According to ML-r2SCAN shifted to the HSE06 gap, CsSb4F13 (I-4) has a reciprocal dispersive power of 41.0.
At the ML-r2SCAN+U shifted to the HSE06 gap level, Li2MnP2O7 (No. 2) shows a reciprocal dispersive power of 73.
According to ML-r2SCAN+rVV10 shifted to the HSE06 gap, C5H9N9O2S (No. 2) has a reciprocal dispersive power of 19.8.
At the ML-r2SCAN shifted to the HSE06 gap level, Li4Lu3Ta2Si3B3O22 (No. 1) shows a reciprocal dispersive power of 52.0.
At the ML-r2SCAN shifted to the HSE06 gap level, Cs2Be(C2O4)2 (No. 62) shows a reciprocal dispersive power of 51.9.
At the ML-r2SCAN shifted to the HSE06 gap level, CsH2PO4 (No. 43) shows a reciprocal dispersive power of 82.
At the ML-r2SCAN+rVV10 shifted to the HSE06 gap level, Hf5H12ClN3O2 (No. 4) shows a reciprocal dispersive power of 12.0.
At the ML-r2SCAN+U shifted to the HSE06 gap level, CoTiCl6 (No. 5) shows a reciprocal dispersive power of 12.5.
At the ML-r2SCAN+rVV10 shifted to the HSE06 gap level, Si2Hg3S2Br4Cl2 (No. 2) shows a reciprocal dispersive power of 15.9.
According to ML-r2SCAN shifted to the HSE06 gap+SOC, Ra2CoTaO6 (No. 12) has a reciprocal dispersive power of 13.3.
At the ML-r2SCAN+rVV10 shifted to the HSE06 gap level, BaBi2OF10 (No. 143) shows a reciprocal dispersive power of 31.2.
According to ML-r2SCAN shifted to the HSE06 gap+SOC, Na18Mg15SbTe10I25 (No. 2) has a reciprocal dispersive power of 11.2.
According to ML-r2SCAN+rVV10 shifted to the HSE06 gap, C17H13N3O (No. 2) has a reciprocal dispersive power of 14.6.
At the ML-r2SCAN shifted to the HSE06 gap level, PrHf4SiBiO13 (No. 2) shows a reciprocal dispersive power of 38.0.
According to ML-r2SCAN shifted to the HSE06 gap, CsNaCaTiO4 (No. 25) has a reciprocal dispersive power of 37.9.
At the ML-r2SCAN shifted to the HSE06 gap level, GaSbO4 (No. 14) shows a reciprocal dispersive power of 35.7.
At the ML-r2SCAN shifted to the HSE06 gap level, MgPtTeO6 (P312) shows a reciprocal dispersive power of 25.9.
According to ML-r2SCAN shifted to the HSE06 gap, K7CaY2B15O30 (R32) has a reciprocal dispersive power of 70.
At the ML-r2SCAN+U shifted to the HSE06 gap level, SrLaCoO4 (I4mm) shows a reciprocal dispersive power of 14.7.
According to ML-r2SCAN shifted to the HSE06 gap, SrYO(BO3) (No. 62) has a reciprocal dispersive power of 55.4.
At the ML-r2SCAN shifted to the HSE06 gap level, Rb4Sc3InF16 (No. 62) shows a reciprocal dispersive power of 89.
According to ML-r2SCAN shifted to the HSE06 gap, Ta7Ag7SbF51 (No. 2) has a reciprocal dispersive power of 12.0.
According to ML-r2SCAN+rVV10 shifted to the HSE06 gap, Si14H14PN3O3Se (P-1) has a reciprocal dispersive power of 14.7.
According to ML-r2SCAN shifted to the HSE06 gap, FrBrF2 (No. 194) has a reciprocal dispersive power of 46.6.
According to ML-r2SCAN+rVV10 shifted to the HSE06 gap, C16H10Br4O2 (No. 33) has a reciprocal dispersive power of 18.3.
According to ML-r2SCAN+U shifted to the HSE06 gap, KNa2MnCl7 (No. 15) has a reciprocal dispersive power of 6.05.
According to ML-r2SCAN+U+rVV10 shifted to the HSE06 gap, B14H28SeBi2O12 (P-1) has a reciprocal dispersive power of 29.9.
At the ML-r2SCAN+U shifted to the HSE06 gap level, ZnMg3F8 (C222) shows a reciprocal dispersive power of 118.
At the ML-r2SCAN shifted to the HSE06 gap level, Li5ScO4 (Pbca) shows a reciprocal dispersive power of 45.2.
According to ML-r2SCAN+U shifted to the HSE06 gap, FrMnAlBr6 (No. 74) has a reciprocal dispersive power of 31.8.
At the ML-r2SCAN+rVV10 shifted to the HSE06 gap level, Mg(BF4)2 (No. 15) shows a reciprocal dispersive power of 130.
At the ML-r2SCAN shifted to the HSE06 gap level, YAg(TeO4)2 (No. 148) shows a reciprocal dispersive power of 30.8.